Surrogate-model predictions

## bixbyite In2O3, S on O's site next to interstitial Co
ML-HSE06 results
binding energy of the +1 complex: 0.06 eV

## monoclinic HfO2, Cu at a site normally held by Hf next to one S atom in place of a host O atom
estimated HSE06 results
binding energy when E_F lies at the host's own trapped hole's level: 2.78 eV

## hexagonal La2O3, substitutional Hf on the La site with Ga at a site normally held by La as its nearest neighbour
surrogate HSE06 results
Fermi-level-dependent binding energy at the conduction band's bottom: 0.3 eV

## alpha-CaF2, B substituting for Ca with Zr at a site normally held by Ca as its nearest neighbour
ML-HSE06 results
association energy for B_Ca(+1) + Zr_Ca(+2) → B_Ca–Zr_Ca(+3): 0.08 eV